A C dopant on an O site (C$_\text{O}$) in triclinic La$_4$Sn$_3$O$_{12}$ (space group P1, no. 1) was studied in ML-r²SCAN with HSE06 band edges (remark: further charges may be stable), where its transition level above valence band (0/-1) equals 3.09 eV.

Within ML-HSE06, a Mg dopant on an Y site (Mg$_\text{Y}$) in monoclinic BaY$_4$Si$_5$O$_{17}$ (space group P2$_1$/m, no. 11) (remark: further charges may be stable) is found to have a transition level above valence band (0/-1) of 0.90 eV.

Within ML-HSE06, an Ag dopant on a Ga site (Ag$_\text{Ga}$) in orthorhombic MgGa$_2$O$_4$ (space group Imma, no. 74) (remark: further charges may be stable) is found to have a transition level above valence band (0/-1) of 1.90 eV.

A Mg dopant on a Pd site (Mg$_\text{Pd}$) in monoclinic PdMo$_2$O$_8$ (space group C2/c, no. 15) was studied in ML-HSE06 (remark: further charges may be stable), where its transition level above valence band (0/-1) equals 0.95 eV.

Within ML-DD-RSH-CAM, K on Ba's site in BaZnAsF (space group P4/nmm) (remark: further charges may be stable) is found to have a transition level above valence band (0/-1) of 0.03 eV.

Se on Mg's site in MgBe2Se3 (space group Cc) was studied in ML-HSE06 (remark: further charges may be stable), where its transition level above valence band (0/-1) equals 2.18 eV.

Within ML-HSE06, a Sb dopant on a Ge site (Sb$_\text{Ge}$) in triclinic BaAg$_2$GeW$_3$Se$_9$O$_4$ (space group P1, no. 1) (remark: further charges may be stable) is found to have a transition level above valence band (0/-1) of 1.12 eV.

A missing S atom (v$_\text{S}$) in trigonal Gd$_6$Al$_2$GeS$_{14}$ (space group P3, no. 143) was studied in ML-HSE06 (remark: further charges may be stable), where its transition level above valence band (0/-1) equals 2.71 eV.

A Pb dopant on a Bi site (Pb$_\text{Bi}$) in rhombohedral Bi$_2$SSe$_2$ (space group R$\bar{3}$m, no. 166) was studied in ML-DD-RSH-CAM (remark: further charges may be stable), where its transition level above valence band (0/-1) equals 0.00 eV.

An Ir dopant on a Ni site (Ir$_\text{Ni}$) in orthorhombic Ni$_3$V$_2$S$_8$ (space group Pbam, no. 55) was studied in ML-HSE06 (remark: further charges may be stable), where its transition level above valence band (0/-1) equals 0.94 eV.

Mg on Zn's site in Ca2ZnO3 (space group Pnma) was studied in ML-DD-RSH-CAM (remark: further charges may be stable), where its transition level above valence band (0/-1) equals 5.71 eV.

A N dopant on an O site (N$_\text{O}$) in tetragonal LiTcO$_4$ (space group I4$_1$/a, no. 88) was studied in ML-r²SCAN with HSE06 band edges (remark: further charges may be stable), where its transition level above valence band (0/-1) equals 2.70 eV.

N on O's site in Ca3Al2Si3O12 (space group Ia-3d) was studied in ML-DD-RSH-CAM (remark: further charges may be stable), where its transition level above valence band (0/-1) equals 4.81 eV.

Antisite Co on the Cr sublattice (Co$_\text{Cr}$) in orthorhombic BaCoCrS$_3$ (space group Cmcm, no. 63) was studied in ML-HSE06 (remark: further charges may be stable), where its transition level above valence band (0/-1) equals 0.34 eV.

Within ML-HSE06, a Pd dopant on a Sr site (Pd$_\text{Sr}$) in orthorhombic Sr$_2$MgBiSb (space group Cmc2$_1$, no. 36) (remark: further charges may be stable) is found to have a transition level above valence band (0/-1) of 0.28 eV.

A missing P atom (v$_\text{P}$) in tetragonal Mg$_2$SnZrP$_4$ (space group I$\bar{4}$, no. 82) was studied in ML-DD-RSH-CAM (remark: further charges may be stable), where its transition level above valence band (0/-1) equals 1.64 eV.

Ag vacancy in AgMgAlTe3 (space group Cm) was studied in ML-DD-RSH-CAM (remark: further charges may be stable), where its transition level above valence band (0/-1) equals 0.11 eV.

Antisite S on the Hg sublattice (S$_\text{Hg}$) in monoclinic Lu$_2$Mg$_6$Hg$_3$S$_{12}$ (space group Cc, no. 9) was studied in ML-DD-RSH-CAM (remark: further charges may be stable), where its transition level above valence band (0/-1) equals 2.26 eV.

Within ML-HSE06, antisite Ti on the Ca sublattice (Ti$_\text{Ca}$) in hexagonal Ca$_2$Ti$_3$O$_8$ (space group P6$_3$mc, no. 186) (remark: further charges may be stable) is found to have a transition level above valence band (0/-1) of 4.13 eV.

Within ML-r²SCAN with HSE06 band edges, N on O's site in LiGaW2O8 (space group P2/c) (remark: further charges may be stable) is found to have a transition level above valence band (0/-1) of 1.97 eV.

A missing Se atom (v$_\text{Se}$) in monoclinic Mg$_5$Zn$_6$Hg$_2$Te$_8$Se$_5$ (space group Cm, no. 8) was studied in ML-DD-RSH-CAM (remark: further charges may be stable), where its transition level above valence band (0/-1) equals 2.11 eV.

Within ML-r²SCAN with HSE06 band edges, antisite Ag on the Sr sublattice (Ag$_\text{Sr}$) in monoclinic Sr$_2$LaAg$_5$Se$_6$ (space group C2/m, no. 12) (remark: further charges may be stable) is found to have a transition level above valence band (0/-1) of 0.05 eV.

Within ML-DD-RSH-CAM, W on B's site in RuB (space group P213) (remark: further charges may be stable) is found to have a transition level above valence band (0/-1) of 1.14 eV.

Within ML-HSE06, antisite Ag on the Ba sublattice (Ag$_\text{Ba}$) in orthorhombic BaYAgSe$_3$ (space group Cmcm, no. 63) (remark: further charges may be stable) is found to have a transition level above valence band (0/-1) of 0.00 eV.